Estimated by a model fitted to DFT

- K(110) on a MgGa₂O₄(001) substrate: ML-estimated r²SCAN+rVV10 (remark: this method failed a lab check: a work of adhesion's change between two substrates) W_sep 0.59 J m-2
- P63/mmc Be(10-10) on Pm-3m Sc3InN(100): ML-estimated r²SCAN+rVV10 W_sep 2.62 J m-2
- Pm-3n Nb3Sn(110) on Cmcm ScGe(010): ML-estimated r²SCAN+rVV10 W_sep 3.07 J m-2
- P63mc CdS(0001)B on P-3m1 SrMg2Sb2(0001): ML-estimated r²SCAN+rVV10 W_sep 1.04 J m-2
- R32 Ni3S2(01-12) on I-4 Zr3Te(110): ML-estimated r²SCAN+rVV10 W_sep 4.42 J m-2
- P4₂/mnm MgH₂(100)/I4₁/amd ZrSiO₄(110) interface: ML-estimated r²SCAN+rVV10 W_sep 2 J m-2
- Cu(111) on a RuO₂(101) substrate: ML-estimated r²SCAN+rVV10 (remark: this method has passed no lab check, and failed one on pairs that react) W_sep 1.95 J m-2
- Pm3̄m YZn(111)/R3̄m Sb₂Te₃(0001) interface: ML-estimated r²SCAN+rVV10 (remark: this method failed a lab check: work of separation) W_sep 2.61 J m-2
- Pna21 BiInO3(010) on P-43n Ag3PO4(110): ML-estimated r²SCAN+rVV10 W_sep 1.05 J m-2
- Pmmn RuB₂(110)/Fm3̄m Rh(111) interface: ML-estimated r²SCAN+rVV10 W_sep 4.55 J m-2
- P6₃/mmc Tc(101̄1)/I4/mmm In(101) interface: ML-estimated r²SCAN+rVV10 W_sep 3.12 J m-2
- Pm3̄m TmMg(100)/C2/c SrGeO₃(111̄) interface: ML-estimated r²SCAN+rVV10 (remark: this method failed a lab check: work of separation) W_sep 1.95 J m-2
- P4/mmm MnAl(201)/Fm3̄m Cs₂TeBr₆(111) interface: ML-estimated r²SCAN+rVV10 (remark: this method failed a lab check: work of separation) W_sep 0.88 J m-2
- R3̄m PtCoO₂(0001)/P6̄2m CaAgAs(101̄0) interface: ML-estimated r²SCAN+rVV10 (remark: this method failed a lab check: work of separation) W_sep 3.81 J m-2
- Amm2 BaTiO₃(010)/Pbcm CaNb₂O₄(100) interface: ML-estimated r²SCAN+rVV10 W_sep 1.07 J m-2
- P4/mmm TaRu(110)/P2₁2₁2₁ KAs(001) interface: ML-estimated r²SCAN+rVV10 (remark: this method failed a lab check: work of separation) W_sep 0.74 J m-2